A fitted model's guesses for possibly hypothetical materials.

V$_{2}$AlC(0001) (P6$_{3}$/mmc) on top of RbAu(110) (Pm$\bar{3}$m) by ML-r²SCAN+rVV10 with HSE06 band edges (remark: this method failed a lab check) => electron Schottky barrier -0.2 eV
HfNb$_{5}$ (110) (P4/mmm) by ML-GGA-PBEsol => work function 4.6 eV